Properties predicted by machine learning for materials that may not exist (not simulated directly):

C₁₃H₁₂Cl₂F₄OS (space group P1̄) | ML-r²SCAN+rVV10 | effective mass of holes: 11.0 m_0
Sr₂Zn₃O₅ (space group Immm) | ML-r2SCAN meta-GGA | effective mass of holes: 1.15 m_0